MgHfF6 (11-26) [R-3], from the bulk band edges / ML-r2SCAN / ionization potential: 11.0 eV
GeTi3O8 [P3_221] / ML-r2SCAN / mean lattice thermal conductivity with one isotope of each element at 300 K by the Boltzmann equation in r2SCAN: 2.7 W/(m K)